V(100) [Im-3m]/MgF2(110) [P4_2/mnm]; ML-r²SCAN+rVV10 with HSE06 band edges (remark: this method failed a lab check); electron barrier 2.13 eV
HfB12(111) [Fm-3m]/Ba2In2O5(100) [Ima2]; ML-r²SCAN+rVV10 with HSE06 band edges (remark: this method failed a lab check); electron barrier 0.53 eV